These calculated values have been blurred a little, so none is exact.

In this work, the band offset CBM(top layer) − CBM(bottom layer) for a GeSe/WS2 heterobilayer at the approximate r2SCAN+rVV10 with HSE06 band edges level is about 0.4 eV.
What does approximate r2SCAN+rVV10 with HSE06 band edges give for the band offset CBM(top layer) − CBM(bottom layer) of a GaS/GeSe heterobilayer? -0.08 eV.
For the band offset CBM(top layer) − CBM(bottom layer) of a MoSe2/Bi2Te3 heterobilayer, approximate r2SCAN+rVV10 with HSE06 band edges yields 1.39 eV.
For a WTe2/Mo0.75W0.25Te2 heterobilayer, the approximate r2SCAN+rVV10 with HSE06 band edges band offset CBM(top layer) − CBM(bottom layer) is 0.04 eV.
Note on a Bi2Te2Se/GaTe heterobilayer: band offset CBM(top layer) − CBM(bottom layer) with approximate r2SCAN+rVV10 with HSE06 band edges is -1.5 eV.
According to approximate r2SCAN+rVV10 with HSE06 band edges, the band offset CBM(top layer) − CBM(bottom layer) for a TeO2/HfS3 heterobilayer equals 1.6 eV.
The approximate r2SCAN+rVV10 with HSE06 band edges band offset CBM(top layer) − CBM(bottom layer) for a ScOBr/MgBr2 heterobilayer is -1.34 eV.
